crystal; functional; remark; Young's modulus E [GPa]
glassy Zr0.5Si0.24N0.15H0.11 (ρ = 2.382 g/cm³); ML-r²SCAN+rVV10; a learned potential made the glass; 142
glassy In0.41Pb0.4Si0.19O1.4; ML-r²SCAN+rVV10; a learned potential made the glass; 52.1
glassy Si0.48La0.34B0.18O1.74; ML-r²SCAN+rVV10; a learned potential made the glass; 67
glassy Ga0.83Si0.17O1.58; ML-r²SCAN+rVV10; a learned potential made the glass; 101
glassy Se0.41Te0.32Hf0.16S0.11; ML-r²SCAN+rVV10; a learned potential made the glass; 23.6
glassy Te0.44Ge0.36As0.1Se0.1; ML-r²SCAN+rVV10; a learned potential made the glass; 24.2
glassy Mg0.48H0.27Al0.25 (ρ = 2.129 g/cm³); ML-r²SCAN+rVV10; a learned potential made the glass; 63
glassy Zr0.31H0.29N0.29Ti0.11 (ρ = 2.465 g/cm³); ML-r²SCAN+rVV10; a learned potential made the glass; 179
glassy Se0.37S0.35As0.28; ML-r²SCAN+rVV10; a learned potential made the glass; 13.0
glassy Se0.45Sb0.28Ge0.27; ML-r²SCAN+rVV10; a learned potential made the glass; 26.3
melt-quenched amorphous Zr0.76B0.16Hf0.08; ML-r2SCAN; "a learned potential made the glass; the modulus is about 15% above a fully relaxed glass's"; 80
glassy Si0.73P0.21Co0.06; ML-r2SCAN; "a learned potential made the glass; the modulus is about 15% above a fully relaxed glass's"; 96